According to ML-r2SCAN, Pr<sub>6</sub>SeO<sub>12</sub> (R-3) has an energy of formation of -3.1 eV/atom.